Estimated by a model fitted to DFT

Calculations on Br on O's site next to S on O's site in monoclinic Ga2O3 with estimated HSE06 yield a complex binding energy with E_F at the conduction band's bottom of 0.06 eV.
With surrogate HSE06, we obtain for a Li_i interstitial beside Sb replacing a Si atom in low quartz (SiO2) a binding energy (positive if they attract) (Fermi level at the conduction band's bottom) of 1.03 eV.
Calculations on Y on the Hf site beside P replacing a Hf atom in monoclinic HfO2 (P21/c) with surrogate HSE06 yield a pair binding energy at total charge -4 of -0.35 eV.
Calculations on a complex of carbon substituting for lanthanum and a F_O substitution in hexagonal La2O3 with estimated HSE06 yield a pair binding energy (C_La(+2) + F_O(+1) → C_La–F_O(+3)) of 0.32 eV.
With estimated HSE06, we obtain for Mg occupying one Si site with a single K interstitial as its nearest neighbour in orthorhombic Si2N2O a charge-neutral pair binding energy of 6.24 eV.
With ML-predicted HSE06, we obtain for the Te_O-V_O complex in theta-Al2O3 a binding energy (attraction positive) for Te_O(0) + v_O(+2) → Te_O–v_O(+2) of 1.4 eV.
With ML-HSE06, we obtain for a C_As substitution next to La replacing a Ga atom in zinc-blende GaAs a binding energy (positive if they attract) (between neutral defects) of 0.39 eV.
With surrogate HSE06, we obtain for the P-on-Mg substitution and the Mg vacancy on neighbouring sites in rock-salt MgO a neutral binding energy of 8.45 eV.
With ML-HSE06, we obtain for the Sn_Ge-Ti_Ge complex in Ge-I a neutral binding energy of 0.03 eV.
Calculations on Li at an interstitial site in the first coordination shell of one Cl atom in place of a host O atom in wurtzite ZnO with ML-HSE06 yield a binding energy (attraction positive) for Cl_O(+1) + Li_i(+1) → Cl_O–Li_i(+2) of -0.43 eV.
Calculations on La substituting for Si paired with one Be atom in place of a host Si atom at nearest-neighbour distance in β-Si3N4 with ML-predicted HSE06 yield a binding energy for Be_Si(-1) + La_Si(-1) → Be_Si–La_Si(-2) of 0.7 eV.
With ML-estimated HSE06, we obtain for a P_C substitution paired with interstitial Be in 4H-SiC a binding energy associated with P_C(+1) + Be_i(+2) → P_C–Be_i(+3) of -0.86 eV.